Surrogate-model predictions

compound  method  remark  work of separation [J/m²]
I4/m Ta4N5(100) on P21/c ZrO2(11-1)  ML-predicted r2SCAN+rVV10  this method failed a lab check: work of separation  2.18
TaTe2 (20-1) with a TbMg (100) overlayer  ML-predicted r2SCAN+rVV10  -  2.03
Fd-3m Bi2Ru2O7(111) on Fm-3m Ar(111)  ML-predicted r2SCAN+rVV10  this method failed a lab check: work of separation  0.21
Ca2Si (001) with a BiTi8O7 (010) overlayer  ML-predicted r2SCAN+rVV10  this method failed a lab check: work of separation  1.57